formula & space group & theory & remark & result \\
\hline
non-crystalline HfO$_{2}$-B$_{2}$O$_{3}$ (molar ratio 97.4:2.6) & - & ML-r²SCAN with HSE06's shift & a learned potential made the glass; this method failed a lab check & predicted Tauc-plot optical bandgap 5.5 eV \\
amorphous Ge17Si10Te73 & - & ML-r²SCAN+D3 & a learned potential made the glass & ΔE$_{form}$ 0.1 eV atom⁻¹ \\
hexagonal Pt$_{2}$Ag & P6$_{3}$/mmc, No. 194 & ML-PBEsol with spin–orbit coupling & - & room-temperature resistivity 10 uOhm cm \\
PbSnO3/KTa0.75Nb0.25O3 on PbSnO3(001) & - & an ML model of a dielectric-dependent hybrid with spin–orbit coupling & this method failed a lab check & CBO (second layer relative to the first layer) -0.2 eV \\